Wherever a method is named below, the value is a machine-learned estimate of what it would give, not a calculation or measurement. Some random noise has been added.

The surrogate DFT-r2SCAN functional places the interface segregation energy for a single As atom replacing Si at the interface of Si(111) with an overlayer of Er₅Si₃ (remark: an idealized interface) at about -1.2 eV.
The surrogate DFT-HSE06 prediction for the pairing energy for neutral pair from neutral constituents (energy cost of separating the pair) of Be on La's site next to S on O's site in rhombohedral LaAlO3 (R-3c) is 1.9 eV.
In this work, the segregation energy (final minus initial energy as the dopant leaves the semiconductor interior for the best interface site) for the a-Si₀.₇Ge₀.₃O₂/Si(100) heterointerface hosting one C atom in an interstitial position (remark: an idealized interface; a learned potential made the glass) at the surrogate DFT-r2SCAN level is about -0.8 eV.
The table lists the surrogate DFT-HSE06 binding energy of the added interstitial for the defect in Si made by adding interstitial Ag to a vacancy whose nearest neighbours include two Sn (remark: all defects neutral) as about 3.1 eV.
Based on surrogate DFT-r2SCAN, the segregation energy (final minus initial energy as the dopant leaves the semiconductor interior for the best interface site) for the ZrN/Ge(100) heterointerface hosting the Sn-on-Ge substitution (remark: an idealized interface) is estimated at about -0.29 eV.
Q: What is the surrogate DFT-r2SCAN interface segregation energy (referenced to the dopant inside the semiconductor, negative if the best interface site attracts it) for the Pt₂Ge (Fe2P type)/Ge(111) heterointerface hosting an extra Zr atom between lattice sites (remark: an idealized interface)? A: -3.48 eV.
We report the surrogate DFT-r2SCAN segregation energy (minimum dopant energy over interface sites minus its energy within the semiconductor) for the Hf interstitial at the HfGe (FeB type)/SiGe(100) interface (remark: an idealized interface) as -3.3 eV.
[surrogate DFT-HSE06] The association energy (energy released on pairing, with all species neutral) for an adsorbed Au atom taken up by a vacant W site in 1L-WS₂ is 2.5 eV.
For the Os(0001)-on-fluorite-type CaF₂(111) interface carrying 5.6 atoms/nm² of N (remark: not checked against measurements), surrogate DFT-r2SCAN gives the interfacial work of separation (both surfaces relaxed, impurity retained by the one that binds it more strongly) as 0.16 J/m2.
Note that the surrogate r2SCAN+rVV10 work of separation (relaxed, with the impurity staying on whichever surface gives the lower energy) for rock salt-type LiF(110) covered first with 3.0e14 O atoms per square centimetre and then with Ir(001) (remark: this method failed a lab check: a work of adhesion's change between two substrates) is 0.8 J/m2.
Within the surrogate DFT-r2SCAN approximation, the relaxed separation energy per unit area for fluorite-type CoSi₂(110) covered first with S impurities at 1.3e15 cm⁻² and then with Sb(0001) (remark: not checked against measurements) takes the value 0.1 J/m2.
Note that the surrogate DFT-r2SCAN work of adhesion (energy per area to part the interface into relaxed surfaces, leaving the impurity where the energy is lower) for the Pt(111)/rhombohedral oxyfluoride-type YOF(0001) interface after the addition of 0.38 ML of Mg (remark: not checked against measurements) is 1.01 J/m2.
The table lists the surrogate DFT-r2SCAN dopant segregation energy (best interface site relative to the semiconductor interior, negative if the interface is preferred) for the Cu/Ge(110) heterointerface hosting the H_i defect (remark: an idealized interface) as -1.31 eV.
Surrogate DFT-HSE06 binding energy (neutral defects, positive = bound) for substitutional Bi on the B site neighboring a Zr interstitial in h-BN (P63/mmc): about 2.8 eV.
If surrogate DFT-r2SCAN is used for the RhSi (FeSi type)/Si(100) heterointerface hosting As substituting for Si (remark: an idealized interface), the resulting solute segregation energy (energy with the dopant at its preferred interface site less that with it in the semiconductor) is -0.3 eV.
In this work, the complex binding energy (positive if bound) for neutral defects for a defect pair of a nitrogen dopant on an oxygen site and a nickel interstitial defect (N_O–Ni_i) in ZrSiO4 (I41/amd, #141) at the surrogate DFT-HSE06 level is about 4.9 eV.
